Estimated by a model fitted to DFT

ML-predicted r2SCAN+rVV10 gives B13C2(01-12)/Hf5Te4(110) a work of separation of 2.08 J/m².
ML-predicted r2SCAN+rVV10 predicts that ScRh3(100)/Po(100) has a work of separation of 2.3 J/m².
ML-predicted r2SCAN+rVV10 gives Mo3Si(100)/TaAs2(10-1) a work of separation of 2.88 J/m².
ML-predicted r2SCAN+rVV10 gives Fd-3m Ti2C(110) on P4/nmm LaOCl(001) (remark: this method failed a lab check: work of separation) a work of separation of 0.85 J/m².
ML-predicted r2SCAN+rVV10 predicts that P-6m2 TaN(10-11) on R-3m KHoS2(10-14) (remark: this method failed a lab check: work of separation) has a work of separation of 2.07 J/m².
ML-predicted r2SCAN+rVV10 gives BaSiO3(001)/TlInTe2(211) a work of separation of 0.41 J/m².
ML-predicted r2SCAN+rVV10 predicts that P6/mmm YB2(10-11) on I4/mcm Ta5Ge3(110) has a work of separation of 3.69 J/m².
ML-predicted r2SCAN+rVV10 predicts that LaYO3(110)/SrBiO3(011) has a work of separation of 1.94 J/m².
ML-predicted r2SCAN+rVV10 gives TiTc(110)/PtCoO2(01-12) a work of separation of 3.84 J/m².
ML-predicted r2SCAN+rVV10 gives rutile-structured TiO2(110) covered by Pb(001) (remark: this method failed a lab check: a work of adhesion's change between two substrates) a work of separation of 0.71 J/m².
ML-predicted r2SCAN+rVV10 predicts that Mn3Ga(001)/B6O(01-12) (remark: this method failed a lab check: work of separation) has a work of separation of 3.51 J/m².
ML-predicted r2SCAN+rVV10 predicts that NdZn(110)/MgCN2(11-20) (remark: this method failed a lab check: work of separation) has a work of separation of 1.11 J/m².
ML-predicted r2SCAN+rVV10 predicts that P-421m BaS3(100) on R-3m KYS2(0001) has a work of separation of 0.46 J/m².
ML-predicted r2SCAN+rVV10 predicts that YNi2(111)/TiSi2(010) (Fddd) has a work of separation of 3.67 J/m².
ML-predicted r2SCAN+rVV10 predicts that Cmcm YGe(111) on P4/mbm Nb3B2(111) has a work of separation of 3.05 J/m².
ML-predicted r2SCAN+rVV10 gives BaAg5(10-10)/YP(100) a work of separation of 1.11 J/m².
ML-predicted r2SCAN+rVV10 gives Cmcm ZrSi(001) on Cc Cu2SiS3(010) (remark: this method failed a lab check: work of separation) a work of separation of 1.88 J/m².
ML-predicted r2SCAN+rVV10 gives P63mc CdS(0001)B on P63mc CdBr2(0001) [4H polytype] a work of separation of 0.3 J/m².
ML-predicted r2SCAN+rVV10 gives InP(110)/CuBr(110) a work of separation of 1.06 J/m².
ML-predicted r2SCAN+rVV10 gives Nb2C(100)/YB2(10-11) a work of separation of 3.75 J/m².
ML-predicted r2SCAN+rVV10 predicts that Hf(0001)/Rb2TeCl6(111) (remark: this method failed a lab check: work of separation) has a work of separation of 2.02 J/m².
ML-predicted r2SCAN+rVV10 predicts that P63/mmc Hf2S(0001) on I41/amd Sn(110) has a work of separation of 3 J/m².
ML-predicted r2SCAN+rVV10 gives NdSb(100)/Ru2B3(10-12) a work of separation of 2.43 J/m².
ML-predicted r2SCAN+rVV10 predicts that cubic C(111)/MgF2(100) has a work of separation of 1.14 J/m².